These calculated values have been blurred a little, so none is exact

approximate HSE gives Ba on Hf's site next to W on Hf's site in monoclinic HfO2 (P21/c) (remark: the host may rearrange around Ba_Hf–W_Hf(+2); the host may rearrange around Ba_Hf–W_Hf(+3)) a (3+/2+) defect level above the top of the valence band of 0.16 eV.
approximate HSE predicts that Na on Mg's site in MgO (Fm-3m) has a (0/1−) defect level above the top of the valence band of 0.14 eV.
approximate HSE predicts that a complex of substitutional oxygen on the nitrogen site and substitutional aluminum on the boron site in h-boron nitride has a (0/1−) defect level above the top of the valence band of 4.11 eV.
approximate HSE predicts that a complex of substitutional tin on the silicon site and substitutional arsenic on the silicon site in low quartz (silicon dioxide) (remark: the host may rearrange around As_Si–Sn_Si(-1)) has a (1+/1−) defect level above the top of the valence band of 4.1 eV.
approximate HSE predicts that a complex of the oxygen interstitial and substitutional phosphorus on the carbon site in 4H-silicon carbide (remark: P_C–O_i(+1) is lower with its parts further apart; at or just beyond a band edge in HSE06) has a (3+/1+) defect level above the top of the valence band of -0.15 eV.
approximate HSE predicts that a complex of an aluminum vacancy defect and substitutional nitrogen on the oxygen site in theta-aluminum oxide (remark: N_O–v_Al(+2) can rearrange into a lower defect; N_O–v_Al can rearrange into a lower defect) has a (2+/1+) defect level above the top of the valence band of 1.41 eV.
approximate HSE predicts that a vacancy of Ge next to interstitial H in zinc-blende SiGe (F-43m) (an ordered alloy) (remark: v_Ge–H_i(+1) can rearrange into a lower defect; v_Ge–H_i(0) can rearrange into a lower defect; at or just beyond a band edge in HSE06) has a (1+/0) defect level above the top of the valence band of -0.41 eV.
approximate HSE predicts that a zinc–sulfur divacancy in zinc-blende ZnS (F4̄3m) (remark: the host may rearrange around v_S–v_Zn(+2)) has a (2+/0) defect level above the top of the valence band of 0.85 eV.
approximate HSE gives an yttrium vacancy defect in C-type yttria a (0/3−) defect level above the top of the valence band of 2.05 eV.
approximate HSE gives a complex of substitutional zinc on the gallium site and substitutional arsenic on the nitrogen site in gallium(III) nitride (remark: As_N–Zn_Ga(+3) can rearrange into a lower defect; As_N–Zn_Ga can rearrange into a lower defect) a (3+/1+) defect level above the top of the valence band of 0.59 eV.
approximate HSE gives Zr on Al's site next to a vacancy of Al in wurtzite AlN (P63mc) a (1+/0) defect level above the top of the valence band of 1.04 eV.
approximate HSE predicts that a complex of substitutional tungsten on the molybdenum site and substitutional chlorine on the sulfur site in molybdenite (molybdenum disulphide) (P6₃/mmc) has a (1+/0) defect level above the top of the valence band of 1.35 eV.
approximate HSE predicts that a complex of substitutional tin on the gallium site and substitutional iron on the gallium site in monoclinic gallium(III) oxide has a (1+/0) defect level above the top of the valence band of 3.67 eV.
approximate HSE gives a complex of substitutional nitrogen on the oxygen site and substitutional fluorine on the oxygen site in ordered Hf₀.₅Zr₀.₅O₂ (Pc) (an ordered alloy) a (1−/2−) defect level above the top of the valence band of 5.15 eV.
approximate HSE gives a complex of the hydrogen interstitial and the fluorine interstitial in monoclinic zirconium dioxide (P2₁/c) (remark: F_i–H_i can rearrange into a lower defect) a (1+/0) defect level above the top of the valence band of 0.75 eV.
approximate HSE predicts that a complex of an arsenic vacancy defect and substitutional silicon on the arsenic site in gallium(III) arsenide has a (0/2−) defect level above the top of the valence band of 1.51 eV.
approximate HSE gives a complex of substitutional oxygen on the fluorine site and substitutional oxygen on the fluorine site in calcium fluoride (Fm3̄m) a (0/2−) defect level above the top of the valence band of 5.62 eV.
approximate HSE gives an oxygen vacancy defect in α-quartz germania a (2+/0) defect level above the top of the valence band of 2.38 eV.
approximate HSE predicts that a complex of a tungsten vacancy defect and substitutional molybdenum on the tungsten site in 2H-tungsten diselenide (P6₃/mmc) has a (0/1−) defect level above the top of the valence band of 0.15 eV.
approximate HSE gives a complex of a nitrogen vacancy defect and substitutional oxygen on the nitrogen site in β-silicon nitride (P6₃/m) (remark: O_N–v_N(-2) has rearranged away from the named sites; the host may rearrange around O_N–v_N(-3)) a (2−/3−) defect level above the top of the valence band of 5.18 eV.
approximate HSE gives a complex of substitutional phosphorus on the tellurium site and substitutional sodium on the cadmium site in cadmium telluride a (1−/2−) defect level above the top of the valence band of 0.93 eV.
approximate HSE predicts that a complex of substitutional rhenium on the tungsten site and substitutional chlorine on the sulfur site in 2H-tungsten disulphide (P6₃/mmc) (remark: at or just beyond a band edge in HSE06) has a (2+/1+) defect level above the top of the valence band of 0.46 eV.
approximate HSE predicts that a complex of a substitutional silicon impurity and a substitutional nitrogen impurity in germanium has a (0/1−) defect level above the top of the valence band of 0.21 eV.
approximate HSE gives a complex of substitutional chlorine on the tellurium site and substitutional chlorine on the tellurium site in zinc telluride (remark: the host may rearrange around Cl_Te–Cl_Te(0); the host may rearrange around Cl_Te–Cl_Te(-2)) a (0/2−) defect level above the top of the valence band of 2.27 eV.
approximate HSE predicts that a complex of the nitrogen interstitial and a substitutional arsenic impurity in silicon has a (2+/0) defect level above the top of the valence band of 0.12 eV.